Rough figures, taken from calculations and perturbed at random

- β-Si3N4, O on the N sublattice immediately neighbouring substitutional P on the Si site: approximate HSE06 (remark: the host may rearrange around O_N(-1)) energy released by the reaction O_N(-1) + P_Si(-1) → O_N–P_Si(-2) 2.49 eV
- diamond, As on C's site next to Ge on C's site: approximate HSE06 (remark: As_C–Ge_C(-1) has rearranged away from the named sites; the host may rearrange around As_C–Ge_C(-1)) binding energy (positive if they attract) (As_C(0) + Ge_C(0) + e⁻ → As_C–Ge_C(-1)) -0.58 eV
- anatase TiO2, nearest-neighbor pair of Y substituting for Ti and Y in place of one Ti atom: approximate HSE06 binding energy of the -2 complex 0.19 eV
- bixbyite Sc2O3, Zr substituting for Sc next to a vacant O site: approximate HSE06 charge-conserving binding energy for Zr_Sc(+1) + v_O(+2) → Zr_Sc–v_O(+3) -0.39 eV
- zinc-blende AlAs, O_As-H_i complex: approximate HSE06 binding energy (positive if they attract) (between neutral defects) 2.9 eV
- bulk 2H-WS2, Cl_S-Cl_S pair: approximate HSE06 (remark: Cl_S–Cl_S(+2) has its parts in two layers) complex binding energy, Cl_S(+1) + Cl_S(+1) → Cl_S–Cl_S(+2) -0.35 eV
- ZB GaAs, substitutional Ga on the As site and the Zn_Ga substitutional defect side by side: approximate HSE06 complex binding energy for total charge +1 0.5 eV
- α-Al2O3, nearest-neighbor pair of Hf at an Al site and a Ge_Al substitution: approximate HSE06 (remark: some electrons of Ge_Al–Hf_Al(-4) may be the host's own; Ge_Al–Hf_Al(-4) may not be converged; the host may rearrange around Ge_Al–Hf_Al(-4); some electrons of Ge_Al(-3) may be the host's own) reaction energy gain for Ge_Al(-3) + Hf_Al(-1) → Ge_Al–Hf_Al(-4) 1.55 eV
- wurtzite AlN (space group P63mc), Zn atom occupying an Al site paired with a H atom at an interstitial site: approximate HSE06 binding energy (positive if they attract) (between neutral defects) 4.21 eV
- wurtzite GaN, Be at a site normally held by Ga and one Mg atom in place of a host Ga atom on neighbouring sites: approximate HSE06 (remark: the host may rearrange around Be_Ga–Mg_Ga(+1)) fixed-charge binding energy (q = +1) 0.33 eV
- bixbyite In2O3, 1NN complex of substitutional Mo on the In site with a single F interstitial: approximate HSE06 (remark: F_i can rearrange into a lower defect) energy gain upon Mo_In(+1) + F_i(-1) → Mo_In–F_i(0) 0.73 eV
- monoclinic HfO2, F at a site normally held by O and Si occupying one Hf site on neighbouring sites: approximate HSE06 defect-pair binding energy for F_O(+1) + Si_Hf(0) → F_O–Si_Hf(+1) 0.66 eV
- beta-Ga2O3 (space group C2/m), Li_Ga-Zr_Ga complex: approximate HSE06 binding energy (attraction positive) for Li_Ga(-1) + Zr_Ga(+1) → Li_Ga–Zr_Ga(0) 1.02 eV
- diamond cubic Si, vacancy left by a missing Si atom and Sn at a site normally held by Si on neighbouring sites: approximate HSE06 binding energy for all-neutral constituents 1.26 eV
- 4H-SiC, B on C's site next to a vacancy of C: approximate HSE06 stabilization energy of the pair in B_C(-1) + v_C(+1) → B_C–v_C(0) 0.91 eV
- ZrSiO4 (space group I41/amd), substitutional P on the Si site in the first coordination shell of the N_O substitutional defect: approximate HSE06 binding energy (positive if they attract) (N_O(-1) + P_Si(-1) → N_O–P_Si(-2)) 0.03 eV
- h-BN, complex of O replacing a N atom and Si on the B site: approximate HSE06 neutral complex dissociation energy 2.37 eV
- rutile GeO2, Al at a Ge site paired with a H interstitial: approximate HSE06 binding energy (Fermi level at mid-gap) 0.3 eV
- molybdenite (MoS2) (space group P63/mmc), Nb_Mo-O_S complex: approximate HSE06 binding energy (attraction positive) for Nb_Mo(-1) + O_S(0) → Nb_Mo–O_S(-1) 0.08 eV
- rhombohedral LaAlO3 (space group R-3c), substitutional Mg on the Al sublattice paired with a V_La vacancy: approximate HSE06 complex binding energy for total charge -4 -0.03 eV
- cubic BAs (space group F-43m), vacancy on the arsenic site next to a H_i interstitial: approximate HSE06 (remark: v_As–H_i(0) can rearrange into a lower defect; v_As–H_i can rearrange into a lower defect; v_As(0) can rearrange into a lower defect) binding energy (positive if they attract) (Fermi level at mid-gap) 3.71 eV
- m-ZrO2, C on O's site next to Si on Zr's site: approximate HSE06 neutral complex dissociation energy 1.86 eV
- zinc-blende SiGe (space group F-43m), missing germanium atom beside arsenic substituting for silicon, an ordered alloy: approximate HSE06 (remark: As_Si–v_Ge(0) can rearrange into a lower defect; v_Ge(0) can rearrange into a lower defect) binding energy for E_F pinned at the valence band's top 0.9 eV
- wurtzite ZnO (space group P63mc), substitutional Cl on the O site paired with substitutional Na on the Zn site at nearest-neighbour distance: approximate HSE06 (remark: a level of Na_Zn may be missing) binding energy (attraction positive) for Cl_O(+1) + Na_Zn(-1) → Cl_O–Na_Zn(0) 0.54 eV
- germanium, 1NN complex of Al occupying one Ge site with B occupying one Ge site: approximate HSE06 complex binding energy for total charge -2 -0.44 eV
- bixbyite Y2O3, complex of Hf substituting for Y and a N atom occupying an O site: approximate HSE06 E_B (neutral) 3.23 eV
- HfZrO4 (space group Pc), Mg on Hf's site next to Y on Hf's site, an ordered alloy: approximate HSE06 (remark: Mg_Hf–Y_Hf can rearrange into a lower defect; the host may rearrange around Mg_Hf(0)) pair binding energy (Mg_Hf(0) + Y_Hf(-1) → Mg_Hf–Y_Hf(-1)) 0.82 eV
- α-quartz SiO2, Sn_Si-K_i complex: approximate HSE06 energy gain upon Sn_Si(0) + K_i(+1) → Sn_Si–K_i(+1) 0.07 eV
- CuAu-I ordered InGaAs2, beryllium in place of one gallium atom paired with a V_As vacancy, an ordered alloy: approximate HSE06 binding energy evaluated at the conduction band's bottom 0.61 eV
- romarchite (SnO), complex of Na replacing a Sn atom and Y in place of one Sn atom: approximate HSE06 Fermi-level-dependent binding energy at the valence band's top 0.38 eV
- zinc-blende GaP (space group F-43m), zinc substituting for gallium beside a magnesium atom occupying a gallium site: approximate HSE06 binding energy (positive if they attract) (Fermi level at the conduction band's bottom) -0.39 eV
- hexagonal La2O3, 1NN complex of Hf at a site normally held by La with a single O vacancy: approximate HSE06 binding energy of the +1 complex 0.44 eV